# ML estimates for possibly hypothetical materials (not calculations)

In2TaO5 (Pc), O vacancy by ML-r2SCAN with HSE06 band edges (remark: further charges may be stable) → transition level above valence band (+1/0) 1.35 eV
PrOBr (praseodymium oxybromide) (P4/nmm), Ac_Pr by ML-HSE (remark: further charges may be stable; 4f levels left out) → transition level above valence band (+1/0) 0.39 eV
Mg2HgCdSe4 (I-42m), In_Cd by ML-r2SCAN+rVV10 with HSE06 band edges (remark: further charges may be stable) → transition level above valence band (+1/0) 1.98 eV
Bi4Ta2O11 (P-1), Mn_Ta by ML-DD-RSH-CAM (remark: further charges may be stable) → transition level above valence band (+1/0) 0.06 eV
SbAsO5 (Cc), Cl_O by ML-DD-RSH-CAM (remark: further charges may be stable) → transition level above valence band (+1/0) 5.10 eV
Sr2Zn2O2SeS (P3m1), N_O by ML-HSE (remark: further charges may be stable) → transition level above valence band (+1/0) 0.32 eV
Sr2Si (I41md), Si vacancy by ML-HSE (remark: further charges may be stable) → transition level above valence band (+1/0) 0.75 eV
ZnAs2 (zinc diarsenide) (P43212), O_As by ML-HSE (remark: further charges may be stable) → transition level above valence band (+1/0) 0.75 eV